Estimates, from a fitted model

For each compound: ML-estimated atomic volume [Å³]; ML-estimated formation enthalpy [eV/atom]
RbNp4CdAsO13 | 14.85, -2.80
Li4U6H2IrO13 | 12.21, -2.84
NpMoO | 15.29, -1.67
KPuSc11C4 | 20.6, -0.47
IrUPd | 18.05, -0.61
Dy0.1Th1.9Cu | 25.8, -0.16
USn2H2O5F2 | 13.95, -2.26
U5Si3 | 20.7, -0.38
In2ThF6 | 17.59, -3.16
AlPa2H4C6I6O8 | 21.5, -1.27
Nb0.15Np0.85Co3 | 13.68, -0.17
NaNp3F4O7 | 14.44, -3.24
Pu2SCl2 | 24.8, -2.26
monoclinic Na14NpH18I4N2Cl2 (P21/c, monoclinic) | 17.68, -0.72
Y4U2FeC9 | 14.10, -0.43
Li6U2Mo4O21 | 14.22, -2.46
monoclinic Ba2PrUO6 (P21/c, monoclinic) | 17.07, -3.52
Na2UAs3Se9 | 26.7, -0.62